These calculated values have been blurred a little, so none is exact

Formula	Space group	Case	Functional	Remark	Result
diamond cubic Si	-	vacancy of Si next to interstitial Li	approximate HSE06	the atom fills the vacancy; the host may rearrange around v_Si(-2)	complex binding energy, v_Si(-2) + Li_i(+1) → v_Si–Li_i(-1) 1.33 eV
4H-SiC	-	B on C's site next to P on C's site	approximate HSE06	-	binding energy (positive if they attract) (between neutral defects) 3 eV
α-quartz SiO2	-	Ge_Si substitution paired with an O atom at an interstitial site	approximate HSE06	-	binding energy when E_F lies at the valence band's top 0.44 eV
HfO2	Pca21	Mg replacing a Hf atom	approximate HSE06	the host may rearrange around Mg_Hf(0)	transition level below conduction band (0/-2) 4.55 eV
wurtzite ZnO	-	Be_Zn–V_Zn complex in the -2 charge state	approximate r2SCAN	-	migration barrier (in all three dimensions) 2.38 eV
zinc-blende SiGe	F-43m	single H interstitial next to P at a site normally held by Si, an ordered alloy	approximate HSE06	P_Si(+1) can rearrange into a lower defect	binding energy (positive if they attract) (Fermi level at mid-gap) 0.05 eV
monoclinic ZrO2	-	La on Zr's site next to Sc on Zr's site	approximate HSE06	the host may rearrange around La_Zr–Sc_Zr(0)	transition level above valence band (0/-2) 1.46 eV
β-Ga2O3	-	nearest-neighbour pair of C substituting for O and a single Ga interstitial	approximate HSE06	at or just beyond a band edge in HSE06	transition level above valence band (+1/-1) 4.85 eV
cubic BN	-	substitutional Be on the B site in the first coordination shell of substitutional C on the N site	approximate HSE06	-	complex binding energy for total charge 0 1.79 eV
α-Al2O3	R-3c	C_Al-F_O pair	approximate HSE06	C_Al–F_O can rearrange into a lower defect	fixed-charge binding energy for C_Al(+1) + F_O(+1) → C_Al–F_O(+2) 0.74 eV
NiSi	Pnma	Si-site As with an adjacent Si vacancy, orthorhombic	approximate r2SCAN	-	migration barrier (along [0 1 0]) 1.41 eV
In2O3	Ia-3	He(i), q = 0, bixbyite	approximate r2SCAN	-	migration barrier (in all three dimensions) 0.88 eV